Predictions of a model fitted to DFT for real and hypothetical materials.

[ML-r2SCAN with HSE06 band edges] tetragonal Pb4ZrSi3O12 [No. 107], zirconium vacancy (VZr), in the growth that favours it most (remark: further charges may be stable): formation energy (E_F = E_g/2) = 1.37 eV
[ML-r2SCAN, from the Fermi surface] trigonal S2Te [No. 164]: mean intraband plasma frequency = 2.50 eV
[ML-r2SCAN+rVV10 with HSE06 band edges] film of Tl (0001) on LiCl (110) (rock salt structure): n-type Schottky barrier = 3.47 eV
[ML-r2SCAN+rVV10 with HSE06 band edges] film of Tl (0001) on YAlO3 (100) (orthorhombic perovskite structure): n-type Schottky barrier = 2.99 eV
[ML-r2SCAN meta-GGA] Ti0.52Sr0.28Zr0.14Si0.06Ox glass (remark: a learned potential made the glass): ε_s = 19.0
[ML-r2SCAN+rVV10] cubic Pb31GeSe32 [No. 221]: shear modulus G = 30.7 GPa
[ML-r2SCAN+rVV10] hafnium aluminum oxynitride glass (Hf0.88Al0.12O1.181N0.506) (remark: a learned potential made the glass): ΔE_form = -3.04 eV per atom
[ML-r2SCAN with HSE06 band edges] trigonal BaSb2O6 [No. 162], oxygen self-interstitial (O_i) (remark: further charges may be stable): (+1/0) thermodynamic transition level above the valence band edge = 1.67 eV
[ML-r2SCAN+rVV10 with HSE06 band edges] cubic CuS2 (100) on top of orthorhombic GeAsSe (001) (remark: this method failed a lab check): n-type Schottky barrier = 1.29 eV
[ML-r2SCAN meta-GGA] Sn0.88B0.12Ox glass (remark: a learned potential made the glass): ε_s = 13.9
[ML-r2SCAN meta-GGA] FTe2O6 [Cmmm], (150) surface: surface energy per unit area = 0.43 J m⁻²
[ML-r2SCAN+rVV10 with HSE06 band edges] monoclinic Ga2O3 (100)/orthorhombic MoO3 (100): E_v(film) - E_v(substrate) = 1.78 eV